Calculated results with some random noise added

3C-silicon carbide, interstitial zinc (Zn_i) diffusion, +2 charge state
functional: approximate r2SCAN meta-GGA
3D migration barrier: 2.39 eV

aluminum arsenide, antimony–vacancy pair moving on the arsenic sublattice, -1 charge state
functional: approximate HSE06 hybrid DFT
3D migration barrier: 2.42 eV

nickel, silicon–vacancy pair moving on the nickel sublattice
functional: approximate r2SCAN meta-GGA
3D migration barrier: 0.8 eV

germanium, interstitial tantalum (Ta_i) diffusion, +2 charge state, unpaired electrons: 3
functional: approximate HSE06 hybrid DFT
3D migration barrier: 1.39 eV

tetragonal stannous oxide, interstitial helium (He_i) diffusion, neutral
functional: approximate r2SCAN meta-GGA
migration barrier in the (0 0 1) plane: 1.12 eV

zircon-type ZrSiO4, interstitial bromine (Br_i) diffusion, +1 charge state
functional: approximate r2SCAN meta-GGA
migration barrier Em in the [0 0 1] direction: 0.23 eV

magnesia, interstitial iron (Fe_i) diffusion, +2 charge state, unpaired electrons: 4
functional: approximate HSE06 hybrid DFT
3D migration barrier: 0.03 eV

monoclinic zirconium oxide, silicon–vacancy pair moving on the zirconium sublattice, -4 charge state
functional: approximate r2SCAN meta-GGA
migration barrier in the (0 1 -1) plane: 4.17 eV

bixbyite indium sesquioxide, interstitial platinum (Pt_i) diffusion, +2 charge state
functional: approximate r2SCAN meta-GGA
remark: r2SCAN's barrier changed by +0.32 eV from the smaller supercell to the larger, so it may not be converged in the cell's size
3D migration barrier: 1.16 eV

ordered zincblende GeSi, interstitial argon (Ar_i) diffusion, neutral
functional: approximate HSE06 hybrid DFT
3D migration barrier: 1.13 eV

BN (P63/mmc), In migration by the interstitial mechanism, hexagonal, charge +1
functional: approximate r2SCAN meta-GGA
migration barrier in the (0 0 1) plane: 0.17 eV

gallium antimonide, interstitial titanium (Ti_i) diffusion, +1 charge state, unpaired electrons: 3
functional: approximate r2SCAN meta-GGA
remark: The search reached its limit of time before it had tried every likely hop, so a lower path is likelier than usual
3D migration barrier: 1.53 eV

SiO2 (P3221), Zn migration by the interstitial mechanism, α-quartz, charge +2
functional: approximate HSE06 hybrid DFT
migration barrier Em in the [0 0 1] direction: 0.23 eV

silicon, interstitial arsenic (As_i) diffusion, +1 charge state
functional: approximate r2SCAN meta-GGA
remark: In r2SCAN a form with the displaced host atom further from the guest, or the host further rearranged, lies up to 0.1 eV below the lowest compact form
3D migration barrier: 0.05 eV

rutile germanium oxide, scandium–vacancy pair moving on the germanium sublattice, -5 charge state
functional: approximate HSE06 hybrid DFT
remark: The guest and the vacancy have formal charges of one sign, so they may repel, and be kept together only by the definition
migration barrier Em in the [0 0 1] direction: 2.89 eV

indium(III) phosphide, arsenic–vacancy pair moving on the phosphorus sublattice, +1 charge state
functional: approximate r2SCAN meta-GGA
3D migration barrier: 2.18 eV

HfO2 (Pca21), W migration by the interstitial mechanism, polar orthorhombic, charge +6
functional: approximate r2SCAN meta-GGA
migration barrier Em in the [0 0 1] direction: 3.07 eV

zincblende boron arsenide, scandium–vacancy pair moving on the boron sublattice, -3 charge state
functional: approximate HSE06 hybrid DFT
3D migration barrier: 3.7 eV

bixbyite scandium(III) oxide, lanthanum–vacancy pair moving on the scandium sublattice, -3 charge state
functional: approximate HSE06 hybrid DFT
3D migration barrier: 3.55 eV

WC-type tantalum mononitride, oxygen–vacancy pair moving on the nitrogen sublattice
functional: approximate r2SCAN meta-GGA
migration barrier in the (0 0 1) plane: 4.07 eV

InGaZnO4 (P2/m), Ge migration by the interstitial mechanism, ordered crystalline, charge +4
functional: approximate HSE06 hybrid DFT
remark: In r2SCAN a form with the displaced host atom further from the guest, or the host further rearranged, lies up to 0.9 eV below the lowest compact form
migration barrier Em in the [0 1 0] direction: 1.1 eV

gallium(III) phosphide, interstitial chromium (Cr_i) diffusion, +1 charge state, unpaired electrons: 5
functional: approximate r2SCAN meta-GGA
3D migration barrier: 0.56 eV

iridium, interstitial helium (He_i) diffusion
functional: approximate r2SCAN meta-GGA
3D migration barrier: 0.16 eV

rutile stannic oxide, gallium–vacancy pair moving on the tin sublattice, -5 charge state
functional: approximate HSE06 hybrid DFT
remark: r2SCAN's barrier changed by -0.32 eV from the smaller supercell to the larger, so it may not be converged in the cell's size; The guest and the vacancy have formal charges of one sign, so they may repel, and be kept together only by the definition
migration barrier Em in the [0 0 1] direction: 2.25 eV